- CdSc on amorphous HfO2: ML-r²SCAN (remark: a learned potential made the glass; this method failed a lab check) effective work function 3.36 eV
- rhombohedral PdCoO2(01-15)/fcc Cu(100): ML-r²SCAN+rVV10 (remark: this method failed a lab check) work of separation W_sep 2.59 J/m2
- SrGeOS2 in P212121, no. 19, Vac_Sr migration, ion charge: 2, path: the easiest: ML-HSE06 on a learned potential's paths activation energy for migration 0.90 eV
- SrPdTeO6 in P312, no. 149: ML-r²SCAN (remark: without LO-TO splitting) top zone-centre optical mode 669 cm^-1
- Sc4Pd2CuAl in R-3m, no. 166: ML-r²SCAN r2SCAN plasma frequency 4.29 eV
- Pnma Nb2C(100) on Cmc21 K2Se3(010): ML-r²SCAN+rVV10 with HSE06 band edges (remark: this method failed a lab check) Schottky barrier height for electrons 0.25 eV
- Cs3K2RbCu6F18 in Cc, no. 9: ML-r²SCAN electron band mass 8.2 mₑ
- amorphous 44.1ZnO-34.4TeO2-7.5Ga2O3-14SiO2 (mol%): ML-r²SCAN+rVV10 (remark: a learned potential made the glass) formation energy -1.73 eV atom⁻¹
- Si1−xSnx (x = 0.125)/Si0.75Ge0.21875Sn0.03125 heterojunction grown on Si0.59375Ge0.40625(001): ML-HSE06 + spin-orbit coupling (remark: this method failed a lab check) conduction band offset (Si0.75Ge0.21875Sn0.03125 relative to Si0.875Sn0.125) 0.03 eV
- LiCoMn3O8 in P213: ML-r²SCAN+U E_f -1.80 eV atom⁻¹
- IrPd2Bi4 in C2/m, no. 12: ML-r²SCAN estimated band gap 0.00 eV
- FrCaBiBrF7 in P21, no. 4: ML-HSE06 estimated band gap 3.13 eV
- MgHfV2O6 in P1: ML-r²SCAN+U and HSE06 high-frequency relative permittivity 4.39
- Si1−xGex (x = 0.84375)/Si1−xGex (x = 0.875) heterojunction grown on Si0.21875Ge0.78125(001): ML-HSE06 + spin-orbit coupling (remark: this method failed a lab check) conduction band offset (Si0.125Ge0.875 relative to Si0.15625Ge0.84375) 0.00 eV
- RbLuS2 in R-3m, no. 166: ML-r²SCAN+rVV10 (remark: without LO-TO splitting) top zone-centre optical mode 286 cm^-1
- CsInZrTe2Se in Pmm2, no. 25: ML-HSE06 estimated band gap 0.23 eV
- HfTiIn4Se10 in P-1, Se vacancy, in the growth that favours it most: ML-r²SCAN with HSE06 band edges (remark: further charges may be stable) formation energy with the Fermi level at midgap 0.41 eV
- BaYCuSeS2 in Cmcm, no. 63: ML-HSE06 high-frequency relative permittivity 5.71
- Ba2In2O5 in Ima2, no. 46, Pr-on-Ba substitution (Pr_Ba): ML-r²SCAN with HSE06 band edges (remark: further charges may be stable; 4f levels left out) (0/+) donor level above the valence band 2.12 eV
- La7Cu3 in P63mc, no. 186, lanthanum–copper anti-site defect pair, charge: 0: ML-r²SCAN antisite pair formation energy (nearby sites) 1.72 eV
- In3GeBi3S10 in P21212: ML-r²SCAN isotopically pure average lattice thermal conductivity at 300 K (r2SCAN, BTE) 0.76 W m-1 K-1
- amorphous SiO2/HfO2 with an oxide layer of 75% Gd and 25% Sc: ML-r²SCAN (remark: a learned potential made the glass; this method failed a lab check; the HfO2 is largely crystalline) gate threshold voltage shift -0.380 V
- CsHoP2O7 in P21/c, no. 14, (001)-oriented surface: ML-r²SCAN+rVV10 (remark: 4f levels left out) ionization energy 6.53 eV
- In0.375Ga0.625As0.75P0.25/Al0.1875Ga0.8125As0.8125P0.1875 on In0.375Al0.3125Ga0.3125P(110): ML-HSE06 + spin-orbit coupling (remark: this method failed a lab check) conduction band offset (Al0.1875Ga0.8125As0.8125P0.1875 relative to In0.375Ga0.625As0.75P0.25) 0.37 eV
- TaPt2/InP(110) interface: ML-r²SCAN with HSE06 band edges (remark: this method failed a lab check) Schottky barrier height for electrons 0.33 eV
- BaErCuSe3 in Cmcm, no. 63, neutral Se vacancy defect (Vac_Se), Se-rich: ML-r²SCAN+rVV10 defect formation enthalpy ΔH_f 3.95 eV
- Fm-3m YP(100) on Cmcm Sr2Ta2O7(010), fit 2: ML-r²SCAN+rVV10 with HSE06 band edges (remark: this method failed a lab check) Schottky barrier height for electrons 0.23 eV
- Ca2MgO3 in Pmn21, no. 31: ML-r²SCAN isotopically pure average lattice thermal conductivity at 300 K (r2SCAN, BTE) 10.2 W m-1 K-1
- ordered BeTe0.25Se0.75 in Pmm2, no. 25, (001)-oriented surface, from the bulk band edges: ML-HSE06 ionization energy 5.81 eV
- HfPaZn2Cu2Ag in I4/mmm: ML-r²SCAN bulk modulus K 122 GPa
- tetragonal InGaAs2(100) [zincblende (110)] grown on cubic ZnS(111)A: ML-r²SCAN+rVV10 with HSE06 band edges valence band offset (InGaAs2 relative to ZnS) 1.46 eV
- tetragonal Ba2ZnN2(110) grown on tetragonal CuGaSe2(101): ML-r²SCAN+rVV10 with HSE06 band edges valence band offset (Ba2ZnN2 relative to CuGaSe2) -0.20 eV